Crystal  Theory  Shortest interatomic distance across the interface [Å]
cubic NiAl(110)/cubic SnTe(100) interface  ML-r2SCAN+rVV10  2.58